1. non-crystalline Nb₇₅Sr₁₅S₁₀: ML-r²SCAN+rVV10 (remark: a learned potential made the glass) tensile modulus 69 GPa
2. a-Mo₅₃Ga₁₁Si₃₆: ML-r²SCAN (remark: a learned potential made the glass; the modulus is about 15% above a fully relaxed glass's) tensile modulus 191 GPa
3. non-crystalline 57.9SnO₂·25.4HfO₂·15.2ZnO·1.5Y₂O₃: ML-r²SCAN+rVV10 (remark: a learned potential made the glass) tensile modulus 129 GPa
4. a-Ni₆₁Zn₃₉: ML-r²SCAN (remark: a learned potential made the glass; the modulus is about 15% above a fully relaxed glass's) tensile modulus 104 GPa
5. non-crystalline Sb₂₀Te₇₄S₆: ML-r²SCAN+rVV10 (remark: a learned potential made the glass) tensile modulus 20.3 GPa
6. non-crystalline Mo₄₉N₅₁ (3.318 g/cc): ML-r²SCAN+rVV10 (remark: a learned potential made the glass) tensile modulus 440 GPa
7. non-crystalline Hf₃₆Sn₈Se₅₆: ML-r²SCAN+rVV10 (remark: a learned potential made the glass) tensile modulus 56 GPa
8. non-crystalline Si₈₅N₆H₉ (at.%, 2.107 g/cc): ML-r²SCAN+rVV10 (remark: a learned potential made the glass) tensile modulus 97 GPa
9. a-Fe₈₆Zr₆Ge₈: ML-r²SCAN (remark: a learned potential made the glass; the modulus is about 15% above a fully relaxed glass's) tensile modulus 134 GPa
10. non-crystalline 25.6Ga₂O₃·24In₂O₃·45ZnO·5.4Al₂O₃: ML-r²SCAN+rVV10 (remark: a learned potential made the glass) tensile modulus 104 GPa
11. a-Ta₇₁Pd₁₁Nb₁₀W₈: ML-r²SCAN (remark: a learned potential made the glass; the modulus is about 15% above a fully relaxed glass's) tensile modulus 139 GPa
12. amorphous Sn41Zn31As17Ga11 oxide: ML-r²SCAN+rVV10 (remark: a learned potential made the glass) tensile modulus 106 GPa
13. a-W₇₇Pb₂₃: ML-r²SCAN (remark: a learned potential made the glass; the modulus is about 15% above a fully relaxed glass's) tensile modulus 109 GPa
14. non-crystalline 39.9Bi₂O₃·60.1PbO: ML-r²SCAN+rVV10 (remark: a learned potential made the glass) tensile modulus 30.6 GPa
15. a-Co₇₄Ta₁₀Fe₇B₉: ML-r²SCAN (remark: a learned potential made the glass; the modulus is about 15% above a fully relaxed glass's) tensile modulus 168 GPa
16. non-crystalline 49.5ZnO·43GeO₂·7.5In₂O₃: ML-r²SCAN+rVV10 (remark: a learned potential made the glass) tensile modulus 84 GPa
17. amorphous Si75P25 oxynitride with 14% N: ML-r²SCAN+rVV10 (remark: a learned potential made the glass) tensile modulus 79 GPa
18. amorphous Ti64Ge21Bi15 oxide: ML-r²SCAN+rVV10 (remark: a learned potential made the glass) tensile modulus 93 GPa
19. non-crystalline 57.3SiO₂·30.3GeO₂·12.4Al₂O₃: ML-r²SCAN+rVV10 (remark: a learned potential made the glass) tensile modulus 65 GPa
20. non-crystalline 30.1Na₂O·49.6SiO₂·20.3Al₂O₃: ML-r²SCAN+rVV10 (remark: a learned potential made the glass) tensile modulus 61 GPa
21. amorphous Si27B51Ni22: ML-r²SCAN (remark: a learned potential made the glass; the modulus is about 15% above a fully relaxed glass's) tensile modulus 148 GPa
22. non-crystalline 53TiO₂·47ZnO: ML-r²SCAN+rVV10 (remark: a learned potential made the glass) tensile modulus 109 GPa
23. non-crystalline Al₀.₄₈Ba₀.₂₇Si₀.₂Hf₀.₀₅O₀.₈₅₇N₀.₄₂₂: ML-r²SCAN+rVV10 (remark: a learned potential made the glass) tensile modulus 95 GPa
24. non-crystalline 62.3PbO·28.4SnO₂·9.3Bi₂O₃: ML-r²SCAN+rVV10 (remark: a learned potential made the glass) tensile modulus 38.9 GPa